triclinic La36NbO72Si5 (P-1) by ML-PBEsol -> E_f -3.34 eV per atom
orthorhombic Cs2HgSnTe4 (cesium mercury tin telluride) (Pna21) by ML-r²SCAN+rVV10 -> E_f -0.70 eV per atom
tetragonal Al3InP4S16 (P-4) by ML-HSE06+D3 -> E_f -0.58 eV per atom
triclinic S7Se (P1) by ML-r²SCAN+rVV10 -> E_f 0.04 eV per atom